A fitted model's guesses (not calculations)

orthorhombic ZrNbNi2Sn2 (Pca2_1) (at 300 K) was studied in ML-r2SCAN meta-GGA, where its four phonon percent of heat carrying phonons scattering equals 3.25. monoclinic Ra2CaMoO6 (C2) was studied in ML-HSE06 hybrid DFT, where its predicted least direct gap equals 3.62 eV. cubic Mg2AgPd11Au2 (F-43m) was studied in ML-r2SCAN meta-GGA, where its daylight through a 10 nm film equals 28.5 %. trigonal RaHfGe2 (P321) was studied in ML-r2SCAN meta-GGA, where its elastic constant (C13) equals 34 GPa. the (100) beta-Sr2VO4 surface (from the bulk band edges) was studied in ML-HSE06 hybrid DFT, where its electron affinity equals 1.46 eV. YNi4Ta (Cmmm) was studied in ML-r2SCAN meta-GGA, where its interband ε2 (1.25 eV) equals 34.8. orthorhombic Sr4PdPt3 (Pmm2) was studied in ML-r2SCAN meta-GGA, where its highest plasma frequency equals 1.61 eV. Within ML-r2SCAN meta-GGA, orthorhombic Ba2ZnIn4Ir5 (Pmm2) is found to have an interband ε2 (5 eV) of 5.54. Within ML-r2SCAN meta-GGA, tetragonal ordered Mg2Ge0.5Sn0.5 (P4/mmm) is found to have a transverse sound speed of 3.53 km/s. A germanium-on-barium antisite in monoclinic BaGe4O9 (barium tetragermanate) (C2) (in the growth that favours it most) was studied in ML-r2SCAN with HSE06 band edges (remark: further charges may be stable), where its formation energy with Fermi level at valence band top (charge +2) equals -1.22 eV. Within ML-r2SCAN+rVV10, Se2H7LiO4S2 (Pna21) is found to have a hole density of states mass of 5.4 m_e. Within ML-r2SCAN meta-GGA, tetragonal Ba5As3F (I4/mcm) is found to have an electron polaron mass of 0.69 m_e.